Surrogate-model predictions

Within ML-estimated r2SCAN+rVV10, Pb(001) on LiCl(001) (rock salt structure) (remark: this method failed a lab check: a work of adhesion's change between two substrates) is found to have a work of separation of 0.27 J/m².
Within ML-estimated r2SCAN+rVV10, tetragonal CoSn2 (100) covered by hexagonal ZrNi3 (10-10) is found to have a work of separation of 2.66 J/m².
Within ML-estimated r2SCAN+rVV10, SnSe (111) [Cmcm] covered by hexagonal AlB2 (10-12) (remark: this method failed a lab check: work of separation) is found to have a work of separation of 1.05 J/m².
rhombohedral LaCuO3 (01-12) covered by tetragonal TiAl3 (001) was studied in ML-estimated r2SCAN+rVV10, where its work of separation equals 7.62 J/m².
Hf (0001)/RuO2 (110) was studied in ML-estimated r2SCAN+rVV10 (remark: this method has passed no lab check, and failed one on pairs that react), where its work of separation equals 5.72 J/m².
monoclinic Cu2SiS3 (010) covered by rutile RuO2 (100) was studied in ML-estimated r2SCAN+rVV10 (remark: this method failed a lab check: work of separation), where its work of separation equals 1.09 J/m².
SnSe (100) [Pnma] covered by hexagonal Zr5Si3 (0001) was studied in ML-estimated r2SCAN+rVV10 (remark: this method failed a lab check: work of separation), where its work of separation equals 2.05 J/m².
tetragonal TaO2 (110) covered by hexagonal Pt2B (10-10) was studied in ML-estimated r2SCAN+rVV10, where its work of separation equals 2.07 J/m².
Within ML-estimated r2SCAN+rVV10, cubic AcH2 (110) covered by hexagonal Hf5Al3N (10-10) is found to have a work of separation of 1.3 J/m².
Within ML-estimated r2SCAN+rVV10, hexagonal WS2 (0001) covered by cubic YB12 (111) (remark: this method failed a lab check: work of separation) is found to have a work of separation of 0.54 J/m².
tetragonal Ta2Si (101) covered by fcc Cu (110) was studied in ML-estimated r2SCAN+rVV10, where its work of separation equals 3.79 J/m².
Hf (0001)/ScB2 (10−11) was studied in ML-estimated r2SCAN+rVV10 (remark: this method has passed no lab check, and failed one on pairs that react), where its work of separation equals 3.4 J/m².
Within ML-estimated r2SCAN+rVV10, P-3m1 PtTe2(0001) on P-3m1 PdTe2(0001) is found to have a work of separation of 0.68 J/m².
Within ML-estimated r2SCAN+rVV10, cubic HfW2 (111) covered by orthorhombic ZrSi (010) is found to have a work of separation of 4.73 J/m².
trigonal CuScS2 (11-20) covered by cubic LaPd3 (110) was studied in ML-estimated r2SCAN+rVV10 (remark: this method failed a lab check: work of separation), where its work of separation equals 1.81 J/m².
Within ML-estimated r2SCAN+rVV10, Fm-3m NiO(100) on Pna21 BiInO3(110) is found to have a work of separation of 0.78 J/m².
rhombohedral ZnGeO3 (0001) covered by hexagonal Tb (0001) was studied in ML-estimated r2SCAN+rVV10 (remark: this method failed a lab check: work of separation), where its work of separation equals 2.76 J/m².
Within ML-estimated r2SCAN+rVV10, tetragonal HfSiS (001) covered by hexagonal Re (10-10) is found to have a work of separation of 1.95 J/m².
orthorhombic KNbO3 (010) covered by orthorhombic Sr3Sn2O7 (100) was studied in ML-estimated r2SCAN+rVV10, where its work of separation equals 0.6 J/m².
Within ML-estimated r2SCAN+rVV10, tetragonal V3B2 (100) covered by Pu2C3-type Y2C3 (100) is found to have a work of separation of 3.74 J/m².
Pm-3m YPt3(100) on P-3m1 AgScSe2(0001) was studied in ML-estimated r2SCAN+rVV10 (remark: this method failed a lab check: work of separation), where its work of separation equals 1.59 J/m².
Within ML-estimated r2SCAN+rVV10, P21/c Pd7Se2(10-1) on Fm-3m RbF(100) (remark: this method failed a lab check: work of separation) is found to have a work of separation of 0.43 J/m².
orthorhombic W2C (010) covered by cubic YPt3 (111) was studied in ML-estimated r2SCAN+rVV10, where its work of separation equals 4.4 J/m².
cubic Cs2GeF6 (111) covered by cubic DyH2 (111) was studied in ML-estimated r2SCAN+rVV10 (remark: this method failed a lab check: work of separation), where its work of separation equals 0.3 J/m².